Estimates from a network trained on simulations for materials that may not exist (not calculations).

## Ti₃Al₄Ga₆P₂Rh₁₅ (space group Pmm2)
ML-r2SCAN meta-GGA results
ΔE_f: -0.91 eV atom⁻¹

## Ca₈CoRuPd₂ (space group P2/m)
ML-r2SCAN meta-GGA results
ΔE_f: -0.19 eV atom⁻¹

## Mg₄TcN₅ (space group I4̄)
ML-HSE06 hybrid DFT results
ΔE_f: -0.54 eV atom⁻¹

## Lu₃Ca (space group P6₃/mmc)
ML-r2SCAN meta-GGA results
ΔE_f: 0.07 eV atom⁻¹

## Sc₄CoLiAs₂ (space group Pm)
ML-r2SCAN meta-GGA results
ΔE_f: -0.83 eV atom⁻¹

## BaCo₄O₃ (space group Pmma)
ML-r2SCAN meta-GGA results
ΔE_f: -1.17 eV atom⁻¹

## PuNiH₃ (space group Pm3̄m)
ML-r2SCAN meta-GGA results
ΔE_f: -0.45 eV atom⁻¹

## Al₁₆WTe₈Se₃₁ (space group Cm)
ML-HSEsol results
ΔE_f: -0.69 eV atom⁻¹